About these data: all values are estimated by a machine-learned model of the named method and are neither calculated nor measured. Some random noise has been added.

The ML-HSE06 prediction for the pairwise binding energy of a single Ru interstitial paired with an interstitial B atom at nearest-neighbour distance in Ge (remark: all defects neutral) is about 2.1 eV.
Based on ML-HSE06, the neutral-state binding energy for Ti on a host lattice site with a vacant Ge site as its nearest neighbour in germanium is estimated at 1.84 eV.
The ML-r2SCAN number for the relaxed work of separation of Ta(110) bonded to GaN(10-10) (wurtzite structure) with Mg impurities at 3.0e14 cm⁻² in between (remark: not checked against measurements) is about 1.7 J/m².
For Mg(0001) on W-ended tungsten carbide-type WC(0001) with 3.0e14 F atoms per square centimetre trapped beneath the film (remark: this method has passed no lab check, and failed one on pairs that react), the relaxed work of separation (cost per unit area of detaching the film, with the impurity on the more favourable face) expected from ML-r2SCAN+rVV10 is about 2.11 J/m².
With the ML-r2SCAN functional, the segregation energy (best interface site versus semiconductor bulk, negative values favour pile-up) for amorphous Tb2O3 on Si(001) with an extra Cr atom between lattice sites at the interface (remark: an idealized interface; a learned potential made the glass) works out to -2.2 eV.
What does ML-r2SCAN give for the work of adhesion (energy per area to part the interface into relaxed surfaces, leaving the impurity where the energy is lower) of the Mo(110)/TaN-ended ε-Fe2N-type Ta2N(10-11) interface with a sheet density of 7.8e14 F atoms per cm² (remark: not checked against measurements)? 0.59 J/m².
Here the pairwise binding energy for Mo on the La sublattice and Sn substituting for Al side by side in LaAlO3 (remark: all defects neutral) is given by ML-HSE06 as 1.0 eV.
Modelling an interstitial Ta atom at the interface between Sb and Si(001) (remark: an idealized interface) with ML-r2SCAN, one finds that the interface segregation energy (lowest-energy interface site minus semiconductor bulk site) is about -0.92 eV.
System: substitutional Ge on the Sn site and one As atom in place of a host O atom on neighbouring sites in SnO (P4/nmm) (remark: all defects neutral); functional: ML-HSE06; defect-defect binding energy: 0.4 eV.
Next is Se occupying one As site next to Ba substituting for In in InGaAs2 (P-4m2), where ML-HSE06 puts the binding energy (neutral pair relative to its separate neutral parts, positive if bound) at about 1.8 eV.
Density functional theory with ML-r2SCAN puts the best-site segregation energy for a single Ga atom replacing Si located at the Si(001)/amorphous Ta0.7Ga0.3O2.2 boundary (remark: an idealized interface; a learned potential made the glass) at -0.1 eV.
The ML-HSE06 result for the defect binding energy (pair and separate parts all uncharged, positive means bound) of a pair of adjacent defects in quartz-type GeO2 comprising C on the O sublattice and a single Zr interstitial is 4.3 eV.
At the ML-HSE06 level, the complex binding energy (sum of the two neutral formation energies minus that of the neutral pair) for a defect pair in CeO2 with Zn occupying one Ce site next to the Sc interstitial is about 5.09 eV.
Our ML-HSE06 estimate of the neutral complex binding energy for one H atom in place of a host O atom adjacent to one Cr atom in place of a host In atom in bixbyite In2O3 is -0.5 eV.
In the case of an extra O atom between lattice sites at the plane of contact between Sc5Si3 and Si(111) (remark: an idealized interface), the best-site segregation energy from ML-r2SCAN is -0.5 eV.
Density functional theory with ML-r2SCAN puts the work of separation for Au(111)/MoN-ended δ-MoN-type MoN(11-20) with 0.50 ML of Mg between film and substrate (remark: not checked against measurements) at 2.41 J/m2.
Evaluating the relaxed adhesion energy (work per area to split the interface, minimized over which surface keeps the impurity) for the Os(0001)/Pt-ended PtCoO2(0001) (delafossite structure) interface with 2.1 atoms/nm² of Cl (remark: this method has passed no lab check, and failed one on pairs that react) with ML-r2SCAN+rVV10 gives 3.8 J/m2.
